Estimates, from a fitted model

ML-estimated band gap [electronvolts]:
Y₁.₅In₀.₅Te₃ (Ia3̄): 1.0
La₅P₂Se₀.₂S₈.₈Cl₃: 3.1
MgSnSb₂: 0.69
PrGe₂NO₄: 3.9
Sr3Ho2O5Cl2: 5.3
W₂SeF₁₆: 4.9
GaTaN2O: 2.5
Na3As0.95Sb0.05: 1.0
Na₂CdSi₂Se₆: 2.7
NdHo₃S₆: 2.3
FeP₀.₉₉As₀.₀₁Se₃: 1.3
Ba₂YInS₅: 3.0
YbSnSe₃: 0.9
SrCeCuS₃ (Pnma): 1.9
CsAg₀.₀₃PbC₀.₉₇O₃F: 4.0
BiCl0.25F0.75LaO4Sb: 2.5